Estimates, from a fitted model

Columns: ML-estimated band gap E_g [eV]; ML-estimated room-temperature thermal conductivity [W/(m K)]; ML-estimated energy of formation [eV/atom]; ML-estimated Debye temperature Θ_D [K]; ML-estimated melting point [K]
Rb₃NaGe₃Se₈ | 2.24 0.61 -0.9 155 814
RbGdCdSe3 | 2.71 1.00 -1.5 173 1390
Mo₂.₉₄O₀.₀₆WN₆ | 0.99 20.4 -0.36 534 1889
BiCdIS₂ | 1.75 0.58 -0.54 173 1004
Fe2Ru3O8 | 0.81 8.9 -1.3 504 1561
KCu2O2 | 2.00 1.93 -1.1 281 1239
RbTbCO₄ | 5.90 1.82 -2.7 342 1535
Sr₂.₉₁Ca₀.₀₉Bi₁.₀₆N₀.₉₇O₀.₀₅ | 0.89 1.33 -1.1 258 1652